According to ML-r2SCAN+rVV10, the (011) surface of Ag2CdIn2Sn (Fmm2, #42) has a work function Φ of 4.19 eV.

According to ML-r2SCAN, the (110) surface of CuGa (C2/m, #12) has a work function Φ of 4.53 eV.

At the ML-r2SCAN+rVV10 level, the (001) surface of Y6SnP2Te3 (C2/m, #12) shows a work function Φ of 4.29 eV.

According to ML-r2SCAN, the (110) surface of Ta3Ag (Fm-3m, #225) has a work function Φ of 4.61 eV.